Neural-network predictions for possibly hypothetical materials (not simulated directly).

When Mg2SbBO6 in Pnma (at 300 K) is calculated with ML-r2SCAN, the lattice thermal conductivity in 100 nm grains is 6 W/(m K).

We ran ML-r2SCAN on Cs8Sr2TiRhO7 in C2 and found that its mean sound speed is 1.5 km/s.